Machine-learning estimates (not calculations).

orthorhombic F1 Tb1 Te1 (Aea2) was studied in ML-HSE06 (remark: 4f levels left out), where its estimated band gap equals 1.45 eV. trigonal Ca2 Mg1 O9 P2 Sr1 (P3m1) was studied in ML-r2SCAN, where its bulk modulus equals 112 GPa. Within ML-r2SCAN, Mg2Er on CdSe(10-10) is found to have an interface energy of -1.59 J/m². orthorhombic Gd1 Na1 O6 Ti2 (Pmn2_1) was studied in ML-r²SCAN+U, with HSE06's ε∞, where its static dielectric constant equals 90. Within ML-r²SCAN+rVV10 with HSE06 band edges, the baryte-structured BaSO4(100)/TiN(001) interface is found to have an electron barrier of 1.92 eV. the crystalline TaYN2–a-ZrO2 interface, with 4.5 interfacial O atoms per nm² was studied in ML-r2SCAN (remark: a learned potential made the glass), where its unrelaxed work of separation equals 4.78 J/m². hexagonal Bi3 In3 Zr10 (P-62m) was studied in ML-LDA, where its shear modulus equals 49.0 GPa. Within an ML model of the study of adsorption in HSE06 (starting from r²SCAN's structures), a (11-2) slab of monoclinic Hf1 Sc2 Si6 Sm4 Th2 (P2_1/m) is found to have an adsorption energy of O by HSE06 of -3.30 eV.